Approximate values: calculated results with some random noise added.

Here the metastable E<sub>CBM</sub> - E(2+/1+) for oxygen-site fluorine neighboring interstitial hydrogen (F<sub>O</sub>–H<sub>i</sub>) in baddeleyite (ZrO<sub>2</sub>) is given by approximate hybrid DFT (HSE06) as 0.39 eV.
Applied to the iron–vacancy pair moving on the indium sublattice in zinc blende InP (q = -3, unpaired electrons: 5), approximate DFT (r2SCAN) gives the highest saddle-point energy for solute jumps as 2.0 eV.
Applied to oxygen-site chlorine neighboring copper-site sodium (Cl<sub>O</sub>–Na<sub>Cu</sub>) in cuprite Cu<sub>2</sub>O (remark: Cl_O–Na_Cu(-1) has rearranged away from the named sites), approximate hybrid DFT (HSE06) gives the E(1+/1-) - E<sub>VBM</sub> as 1.3 eV.
Next is a lanthanum monovacancy neighboring interstitial hydrogen (V<sub>La</sub>–H<sub>i</sub>) in A-La<sub>2</sub>O<sub>3</sub> (remark: the host may rearrange around v_La–H_i(0); the host may rearrange around v_La(0)), where approximate hybrid DFT (HSE06) puts the E<sub>b</sub> (neutral defects, energy cost of separating the pair) at about 4.73 eV.
Applied to C on O's site next to W on Hf's site in HfZrO4 (Pc, an ordered alloy) (remark: the host may rearrange around C_O–W_Hf(+8); C_O–W_Hf(+8) may not be converged; the host may rearrange around C_O–W_Hf(+6); C_O–W_Hf(+6) may not be converged), approximate hybrid DFT (HSE06) gives the E(8+/6+) - E<sub>VBM</sub> as about 1.93 eV.
Q: What is the approximate HSE06 + spin-orbit coupling valence band offset ΔE<sub>v</sub> (positive if lower in Si<sub>0.75</sub>Ge<sub>0.25</sub>) for Si0.9375Ge0.03125Sn0.03125/Si0.75Ge0.25 on Ge(001)? A: about 0.07 eV.
The approximate DFT (r2SCAN) prediction for the band line-up shift (Si<sub>0.5</sub>Ge<sub>0.5</sub> minus Ge) of Sn in place of Ge or Si at the interface of Si0.5Ge0.5 on Ge(001) (0.78×10¹⁴ per cm²) (remark: the alloy is an ordered stand-in) is 0.01 eV.
Density functional theory with approximate DFT (r2SCAN) puts the impurity energy at the interface relative to the Si interior for interfacial F_i in GaP/Si(001) (0.84×10¹⁴ per cm²) at about -0.39 eV.
With approximate r2SCAN (Ansatz, on a learned potential's structure, coarse mesh), the segregation energy per defect for a (20-23) grain boundary in Ru with C in hole 3 and S for its roomy atom and its tight atom taken out is -1.60 eV.
What does approximate hybrid DFT (HSE06) give for the E<sub>b</sub> ((Mg<sub>Al</sub>–Zn<sub>Al</sub>)[0] from Mg<sub>Al</sub>[0] + Zn<sub>Al</sub>[0], energy cost of separating the pair) of Mg on Al's site next to Zn on Al's site in wurtzite AlN (P63mc)? -0.07 eV.
Method: approximate DFT (r2SCAN); property: band line-up shift (Si<sub>0.75</sub>Ge<sub>0.25</sub> minus Si); structure: Si<sub>0.75</sub>Ge<sub>0.25</sub> on (001) Si with Pb substitution for either Ge or Si at the interface (1.69×10¹⁴ per cm²) (remark: the alloy is an ordered stand-in); value: about -0.01 eV.
Approximate hybrid DFT (HSE06) E<sub>b</sub> (neutral defects, energy cost of separating the pair) for Ag on Zn's site next to Cl on S's site in zinc-blende ZnS (F-43m): 3.63 eV.
If approximate r2SCAN+rVV10 with HSE06 band edges is used for the lanthanum oxychloride/zirconium diselenide vdW heterojunction (remark: this method failed a lab check: barrier for holes), the resulting valence band offset ΔE<sub>v</sub> (positive if lower in LaOCl) is 1.37 eV.
